Estimates from a network trained on simulations:

We ran ML-r²SCAN on the crystalline Zr3NbC4/a-HfO2 interface, interfacial oxygen 2 nm⁻² (remark: a learned potential made the glass) and found that its work of separation with slabs frozen at the interface geometry is 3.39 J m-2.
When the InxAl1−xAs (x = 0.75)/Al0.9375Ga0.0625As0.3125P0.6875 heterojunction, pseudomorphic on GaAs(001) is calculated with ML-HSE06+SOC (remark: this method failed a lab check), the ΔEv (first layer relative to the second layer) is 0.85 eV.
We ran ML-r²SCAN+rVV10 on Tl (0001) in contact with rock salt-structured LiCl (110) (remark: this method failed a lab check) and found that its interfacial work of separation is 0.28 J m-2.
We ran ML-r²SCAN+rVV10 on Al (001) in contact with scheelite-structured BaWO4 (001) (remark: this method failed a lab check) and found that its interfacial work of separation is 0.59 J m-2.
When Ba3PtGa3 [C2/m] is calculated with ML-r²SCAN, the ΔHf is -0.60 eV atom⁻¹.
When an AcH2 (110) contact to SiC (110) (F-43m) is calculated with ML-r²SCAN+rVV10 with HSE06 band edges (remark: this method failed a lab check), the electron injection barrier is 0.54 eV.
When amorphous Fe37Co42B21 is calculated with ML-r²SCAN (remark: a learned potential made the glass), the formation energy relative to the pure elements is 0.01 eV atom⁻¹.
We ran ML-r²SCAN on the (01-12) surface of BeSiN2 [R-3m] and found that its valence band maximum below the vacuum level is 5.69 eV.
When Ge6H16F4N2Pb [P2_1/c, no. 14] is calculated with ML-r²SCAN+rVV10, the CBM effective mass is 0.87 m0.
We ran ML-r²SCAN+U on Ba2Co2P2Se2O13 [P-1, no. 2] and found that its ΔHf is -2.18 eV atom⁻¹.
When IrSn2 on Si(111), with segregated Sb is calculated with ML-r²SCAN, the specific interfacial energy is 0.55 J m-2.
When a-Al0.34Y0.26Hf0.26Si0.14O1.7 is calculated with ML-r²SCAN+rVV10 (remark: a learned potential made the glass), the mass density (ρ) is 5.46 g/cm3.
When Ni2GaSn2 [P6_3/mmc, no. 194] is calculated with ML-r²SCAN, the shear modulus G is 51 GPa.
We ran ML-r²SCAN+rVV10 with HSE06 band edges on lead on the bismuth site in CaMg2Bi2 [P-3m1, no. 164] (remark: further charges may be stable) and found that its (0/-) thermodynamic transition level above the valence band edge is 0.01 eV.
When the β-Al0.25In0.5Ga1.25O3/β-AlInxGa1−xO3 (x = 0.25) heterojunction, pseudomorphic on β-Al0.25In0.5Ga1.25O3(001) is calculated with an ML model of a dielectric-dependent hybrid+SOC (remark: this method failed a lab check), the ΔEc (second layer relative to the first layer) is 0.58 eV.
We ran ML-r²SCAN on the (210) surface of Tm2Sn2O7 [Fd-3m] and found that its specific surface energy is 1.84 J m-2.
We ran ML-r²SCAN+rVV10 with HSE06 band edges on Zn (0001) in contact with litharge-structured PbO (001) and found that its electron injection barrier is 0.92 eV.
We ran ML-r²SCAN on the Ta4BiB(201) surface [P4/nbm, no. 125] and found that its work function φ is 4.07 eV.
When Tl (0001) in contact with rock salt-structured NaCl (001) is calculated with ML-r²SCAN+rVV10 (remark: this method failed a lab check), the interfacial work of separation is 0.26 J m-2.
When the (001) surface of LaFeO3 [Pnma] (from the bulk band edges) is calculated with ML-HSE, the valence band maximum below the vacuum level is 6.26 eV.
We ran ML-GGA-PBEsol on Mg2Ru2Ge [Cmce, no. 64] and found that its predicted electronic band gap is 0.00 eV.
We ran ML-r²SCAN on Zr5Sb5Te2C3S5 [Cm, no. 8] and found that its ΔHf is -0.94 eV atom⁻¹.
When TeO2 (100) deposited on rhombohedral GeTe (11-20) is calculated with ML-r²SCAN+rVV10 (remark: this method failed a lab check), the interfacial work of separation is 0.39 J m-2.
We ran ML-r²SCAN with HSE06 band edges on an interstitial copper atom in SrTeO3 [P2_1/m, no. 11] (in the growth that favours it most) (remark: further charges may be stable) and found that its defect formation enthalpy with the Fermi energy at midgap is 1.34 eV.